# Surrogate-model predictions for known or invented materials (not first-principles results)

[ML-r2SCAN+rVV10 with HSE06 band edges] MoSSe monolayer (S side down) supported on TiS2 (remark: this method failed a lab check): Schottky barrier to the conduction band = 1.40 eV
[ML-r2SCANh] Ca7HfNb16O32 (Cm, #8): estimated band gap Eg = 1.74 eV
[ML-r2SCAN+rVV10] Tl(0001) on IrO2(101) (rutile structure) (remark: this method failed a lab check): ideal work of separation = 1.58 J/m²
[ML-DFT (r2SCAN)] amorphous SiO2/HfO2 stack with an oxide layer whose cations are 75% samarium and 25% bismuth (remark: a learned potential made the glass; this method failed a lab check; the HfO2 is largely crystalline): threshold voltage shift = -0.601 V
[an ML model of a dielectric-dependent hybrid+SOC] junction between β-AlGaO3 and β-Al1.5In0.25Ga0.25O3, strained to β-AlGaO3 (010) (remark: this method failed a lab check): VBM of β-AlGaO3 relative to β-Al1.5In0.25Ga0.25O3 = 0.19 eV
[ML-DFT (r2SCAN)] LiZn2ErS4 (I-42m, #121): effective mass of holes = 0.99 m_e
[ML-r2SCAN+rVV10] Ac3BiO2 (C2/m), (20-1) surface: surface energy γ = 0.69 J/m²
[ML-hybrid DFT (HSE06)] KGdZnSe3 (P-3m1, #164): average electron effective mass = 0.85 m_e
[ML-DFT (r2SCAN)] crystalline Nb3MnN4 on amorphous ZrO2 (remark: a learned potential made the glass; this method failed a lab check): effective work function = 3.73 eV
[ML-r2SCAN+rVV10] MoO(Se2O7)(SeO4) (P-1, #2), (010)-oriented surface, from the bulk band edges: IP = 9.34 eV
[ML-DFT (r2SCAN)] Sn-doped Cu at 600 K: intergranular segregation free energy = -0.61 eV
[ML-r2SCAN+U and HSE06] Co3Cr2Ge3O12 (Ia-3d, #230): total (electronic + ionic) dielectric constant = 15.1